Predictions of a model fitted to DFT for known or invented materials (not simulated directly).

crystal & space group & method & ε$_{s}$ \\
\hline
Bi$_{2}$Sn$_{2}$O$_{7}$ & Fd$\bar{3}$m & ML-DFT-r2SCAN & 51 \\
C$_{4}$H$_{3}$N$_{3}$O & Pna2$_{1}$ & ML-DFT-r2SCAN & 3.9 \\
Mg4ZnTe5 & P2/c & ML-HSEsol & 17 \\
Gd2O2(CN2) & P-3m1 & ML-DFT-r2SCAN & 12 \\